{"formula": "Cmcm NaAlF4(010) on Fd-3m Ge(110), fit 4", "xc": "ML-r2SCAN+rVV10", "shortest distance across [Å]": 3.10}
{"formula": "P63/mmc Li3P(0001) on Pa-3 SrN2O6(100), fit 2", "xc": "ML-r2SCAN+rVV10", "shortest distance across [Å]": 1.86}
{"formula": "Fm-3m Rh(111) on I4/mmm Ba2PbO4(112)", "xc": "ML-r2SCAN+rVV10", "shortest distance across [Å]": 2.01}
{"formula": "cubic GeTe(110) on a cubic ZnTe(110) substrate, fit 4", "xc": "ML-r2SCAN+rVV10", "shortest distance across [Å]": 2.67}